| Compound | Symmetry | Method | V-number |
|---|---|---|---|
| V8BiPbS12O12 | P-1 | ML-r2SCAN shifted to the HSE06 gap | 8.2 |
| Li2Y2Ti3TeO13 | Pmn21 | ML-r2SCAN shifted to the HSE06 gap | 29.5 |